Learned estimates of DFT results for known or invented materials

[ML-hybrid DFT (HSE06)] (301) In2Ga12O21 surface (Pnma), from the bulk band edges: valence band maximum below the vacuum level = 8.38 eV
[ML-hybrid DFT (HSE06)] BaReF6 (R-3m), (12-32) surface, from the bulk band edges: valence band maximum below the vacuum level = 7.67 eV
[ML-DFT (r2SCAN)] MgCd2Te3 (P1), (11-1) surface, from the bulk band edges: valence band maximum below the vacuum level = 5.73 eV
[ML-hybrid DFT (HSE06)] (10-11) LuCuSe2 surface (R-3m), from the bulk band edges: valence band maximum below the vacuum level = 5.55 eV
[ML-DFT (r2SCAN)] (001) Sr2SiSe4 surface (P21/m), from the bulk band edges: valence band maximum below the vacuum level = 4.27 eV
[ML-hybrid DFT (HSE06)] PdGa15O17F15 (P2), (101) surface, from the bulk band edges: valence band maximum below the vacuum level = 9.19 eV
[ML-hybrid DFT (HSE06)] RaNbF7 (P42/mcm), (001) surface, from the bulk band edges: valence band maximum below the vacuum level = 10.77 eV
[ML-hybrid DFT (HSE06)] BaTe2Se4 (P21/m), (001) surface, from the bulk band edges: valence band maximum below the vacuum level = 4.86 eV
[ML-hybrid DFT (HSE06)] (010) scandium sesquioxide surface (Pnma), from the bulk band edges: valence band maximum below the vacuum level = 6.76 eV
[ML-hybrid DFT (HSE06)] (10-14) Rb4HgAs2 surface (R-3m), from the bulk band edges: valence band maximum below the vacuum level = 2.70 eV
[ML-DFT (r2SCAN)] Sr2Au2CaO2S2 (I4/mmm), (101) surface, from the bulk band edges: valence band maximum below the vacuum level = 4.03 eV
[ML-r2SCAN+rVV10] (100) protactinium(IV) iodide surface (I41/amd), from the bulk band edges: valence band maximum below the vacuum level = 5.72 eV
[ML-hybrid DFT (HSE06)] BZT (barium zinc tantalum oxide), (0001) slab, from the bulk band edges: valence band maximum below the vacuum level = 5.30 eV
[ML-DFT (r2SCAN)] (010) KNaSiO3 surface (Pna21), from the bulk band edges: valence band maximum below the vacuum level = 3.93 eV
[ML-hybrid DFT (HSE06)] (010) Sr2Ti3CuP2O14 surface (P-1), from the bulk band edges: valence band maximum below the vacuum level = 7.39 eV
[ML-r2SCAN+rVV10] (321) BaHgTe2 surface (P4/ncc), from the bulk band edges: valence band maximum below the vacuum level = 4.83 eV
[ML-DFT (r2SCAN)] SrCaO2 (Pnma), (101) surface, from the bulk band edges: valence band maximum below the vacuum level = 3.54 eV
[ML-DFT (r2SCAN)] (001) ordered Cs0.5K0.5MgF3 surface (Cmcm), from the bulk band edges: valence band maximum below the vacuum level = 7.21 eV
[ML-hybrid DFT (HSE06)] (011) V2SiO4 surface (Pmma), from the bulk band edges: valence band maximum below the vacuum level = 3.90 eV
[ML-DFT (r2SCAN)] MgCN2 (P63/mmc), (10-12) surface, from the bulk band edges: valence band maximum below the vacuum level = 6.15 eV
[ML-DFT (r2SCAN)] (001) ordered Cs0.5K0.5F surface (C2/c), from the bulk band edges: valence band maximum below the vacuum level = 5.86 eV
[ML-hybrid DFT (HSE06)] Li2Ta6Nb3AgO24 (P3m1), (01-12) surface, from the bulk band edges: valence band maximum below the vacuum level = 8.17 eV
[ML-DFT (r2SCAN)] FrNa2GaO3 (Pmmn), (010) surface, from the bulk band edges: valence band maximum below the vacuum level = 2.92 eV
[ML-hybrid DFT (HSE06)] NaCrSi2S6 (C2/c), (110) surface, from the bulk band edges: valence band maximum below the vacuum level = 6.83 eV